Properties predicted by machine learning for possibly hypothetical materials

ML-r2SCAN with HSE06 band edges predicts that the Al_Ti defect in TiO2 [P2_1/c] (remark: further charges may be stable) has an acceptor level (0/-) above Ev of 0.60 eV.
ML-r2SCAN+U and HSE06 gives CaHf(AsO4)2 [I-4m2] an εs of 11.1.
ML-DFT-r2SCAN gives a (001) slab of WRuB4 [Pmma] a surface energy σ of 2.93 J/m2.
ML-r2SCAN+rVV10 gives glassy 80.2ZrO2·18.3TiO2·1.5Al2O3 (remark: a learned potential made the glass) a tensile modulus of 139 GPa.
ML-DFT-r2SCAN gives Li6PO5I [Cc] an effective mass (holes) of 9.5 m_0.
ML-r2SCAN with HSE06 band edges gives V in contact with ZnO (10-10) (remark: this method failed a lab check) an Ec − EF at the interface of -0.20 eV.
ML-r2SCAN+rVV10 predicts that Mg(0001) on TaN-ended TaN(10−11) (tungsten carbide structure) (remark: this method failed a lab check) has a separation work of 2.07 J/m2.
ML-DFT-r2SCAN predicts that WOs3 [P-6m2] has a plasma energy ħω_p of 7.06 eV.
ML-DFT-r2SCAN predicts that Mg2Hf3N5 [P6_3/mmc] has a bulk modulus K of 217 GPa.
ML-DFT-r2SCAN predicts that KBa6In10PbO14 [Cm] has a ΔEf of -1.85 eV atom⁻¹.
ML-DFT-r2SCAN gives dilute-limit Si incorporation in face-centered cubic Ag an enthalpy of dissolution of the solute from its elemental form of 0.88 eV.
ML-DFT-r2SCAN predicts that NaZnBiAu [I4/mmm] has a shear elastic modulus of 13.5 GPa.
ML-DFT-r2SCAN gives dilute-limit Zn incorporation in Mo [Im-3m] an enthalpy of dissolution of the solute from its elemental form of 0.47 eV.
ML-r2SCAN+rVV10 gives MgCd4Se5 [P2/c] (at T = 300 K) a lattice contribution to thermal conductivity in the isotopically pure limit of 2.01 W m⁻¹ K⁻¹.
ML-DD-r2SCANH with spin-orbit coupling gives Cs2MgTe2 [Cmc2_1] a predicted energy band gap of 3.32 eV.
ML-HSE06+SOC gives the Al0.75In0.25As/InP heterojunction grown on InAs(001) (remark: this method failed a lab check) a conduction band offset (InP relative to In0.25Al0.75As) of -0.46 eV.